Approximate values from a learned model:

| Formula | Symmetry | Functional | Resistivity at 300 K [μΩ cm] |
|---|---|---|---|
| cubic InZn | Pm-3m, No. 221 | ML-r²SCAN | 9 |
| orthorhombic Gd<sub>3</sub>ScIn<sub>9</sub>O<sub>13</sub> | Pmn2<sub>1</sub>, No. 31 | ML-GGA-PBEsol | 42 |
| monoclinic MgMnPIr<sub>3</sub>Pd<sub>2</sub> | P2/c, No. 13 | ML-PBEsol with spin–orbit coupling | 48 |
| hexagonal Zr<sub>5</sub>Si<sub>3</sub> | P6<sub>3</sub>/mcm, No. 193 | ML-r²SCAN | 40 |